compound & symmetry & method & result \\
\hline
monoclinic Sn$_4$Mg$_2$La$_3$ & C2/m, No. 12 & ML-r2SCAN meta-GGA & ω$_p$ 2.2 eV \\
hexagonal Cu$_2$La & P6/mmm, No. 191 & ML-r2SCAN meta-GGA & ω$_p$ 5.1 eV \\
orthorhombic Al$_3$AuWNiZr$_3$ & Pmmm, No. 47 & ML-r2SCAN meta-GGA & ω$_p$ 2.9 eV \\
Zr2GaN & Cmcm & ML-r2SCAN meta-GGA & ω$_p$ 3.5 eV \\
monoclinic IrSe$_5$ & P2/m, No. 10 & ML-r2SCAN+rVV10 & ω$_p$ 2.9 eV \\
Sc8RuCu2 & C2/m & ML-r2SCAN meta-GGA & ω$_p$ 1.5 eV \\
hexagonal Co$_{10}$Ga$_2$Ba$_4$P$_{11}$ & P6/mmm, No. 191 & ML-r2SCAN meta-GGA & ω$_p$ 2.8 eV \\
Hf2Ni2Sn & P4/mbm & ML-r2SCAN meta-GGA & ω$_p$ 3.6 eV \\
trigonal TiZrScAgTe$_6$ & P312, No. 149 & ML-r2SCAN meta-GGA & ω$_p$ 0.9 eV \\
LaSc2MgCu4 & R-3m & ML-r2SCAN meta-GGA & ω$_p$ 3.4 eV \\
Ti5InAl4 & P4/mmm & ML-r2SCAN meta-GGA & ω$_p$ 3.9 eV \\
Sn5AsV4 & I4/mmm & ML-r2SCAN+rVV10, from the Fermi surface & ⟨ħω_p⟩ 2.5 eV \\
tetragonal AuPd$_2$Sc$_5$ & I4/mcm, No. 140 & ML-r2SCAN meta-GGA & ω$_p$ 2.0 eV \\
tetragonal Ni$_2$Cu$_4$V$_3$Al$_{15}$Ti$_6$ & P4/mbm, No. 127 & ML-r2SCAN meta-GGA & ω$_p$ 1.8 eV \\
ScAl4Co3 & C2/c & ML-r2SCAN+rVV10, from the Fermi surface & ⟨ħω_p⟩ 2.4 eV \\
tetragonal Pt$_{17}$NiGa$_2$Mn$_{12}$La & I-4, No. 82 & ML-r2SCAN meta-GGA & ω$_p$ 2.4 eV \\
AuInP2 & C2/m & ML-r2SCAN meta-GGA & ω$_p$ 5.1 eV \\
orthorhombic YLu$_2$Te$_3$ & Immm, No. 71 & ML-r2SCAN+rVV10 & ω$_p$ 5.3 eV \\
tetragonal Bi$_4$ZrAg$_3$ & I-42m, No. 121 & ML-r2SCAN+rVV10 & ω$_p$ 3.6 eV \\
cubic ZnIn$_2$Ti & Fm-3m, No. 225 & ML-r2SCAN meta-GGA & ω$_p$ 4.0 eV \\
LaZn2Ge2 & P4/nmm & ML-r2SCAN meta-GGA & ω$_p$ 4.9 eV \\
tetragonal Au$_2$Y$_2$Ca & P4/mbm, No. 127 & ML-r2SCAN meta-GGA & ω$_p$ 3.0 eV \\
tetragonal Pd$_2$Cu$_5$Co$_5$ & I4$_1$/amd, No. 141 & ML-r2SCAN meta-GGA & ω$_p$ 5.3 eV \\
orthorhombic Sr$_7$O$_{11}$Cl & Fmm2, No. 42 & ML-r2SCAN meta-GGA & ω$_p$ 0.6 eV \\
monoclinic CoZn$_3$As$_4$ & P2/m, No. 10 & ML-r2SCAN meta-GGA & ω$_p$ 3.8 eV \\
tetragonal ScMgN & P4/nmm, No. 129 & ML-r2SCAN+rVV10 & ω$_p$ 3.9 eV \\
In4GaBi3 & C2/m & ML-r2SCAN+rVV10 & ω$_p$ 6.2 eV \\
tetragonal Au$_6$IrNi & I4/mmm, No. 139 & ML-r2SCAN meta-GGA & ω$_p$ 4.8 eV \\
Al5GeP4 & I-4 & ML-r2SCAN meta-GGA & ω$_p$ 2.7 eV \\
tetragonal ordered TiGe$_{0.25}$Si$_{0.75}$Se & P-42m, No. 111 & ML-r2SCAN meta-GGA & ω$_p$ 2.7 eV \\
monoclinic CoMg$_{13}$ & C2/m, No. 12 & ML-r2SCAN meta-GGA & ω$_p$ 4.4 eV \\
orthorhombic RhTa$_{14}$Ti & Cmmm, No. 65 & ML-r2SCAN meta-GGA & ω$_p$ 5.2 eV \\